# A fitted model's guesses for known or invented materials (not calculations)

Crystal; Space group; Functional; Remark; Result
ScPd₂GaTe; P4/mmm, #123; ML-r²SCAN; -; imaginary part of the interband dielectric function at 1 eV 18.4
Ca₁₀Cu₃Ag₂Ge₃Ir₄; P4mm, #99; ML-r²SCAN; -; D_calc 5.95 g/cm³
BaCaAl6AgPt3; P6/mmm; ML-r²SCAN; -; reflectance (λ = 650 nm) 59.7 %
Tl₂MoF₅; C2/c, #15; ML-r2SCAN+U; -; D_calc 6.75 g/cm³
AgMgInTe₃; Cm, #8; ML-r2SCAN+rVV10; -; Young's modulus E 35.3 GPa
Ca₄SiTe₂; I-42d, #122; ML-r²SCAN; -; r2SCAN-calculated gap in the absence of spin-orbit effects 1.36 eV
non-crystalline Ga₀.₈₂Si₀.₁₈O₁.₅₉; -; ML-r2SCAN+rVV10; a learned potential made the glass; mean nearest-neighbour bond distance 1.850 angstrom
Ba₂Pt₃Ge; Pmm2, #25; ML-r²SCAN; -; optical absorption per unit volume of a small spherical particle in water between 400 and 700 nm 16.6 μm²/μm³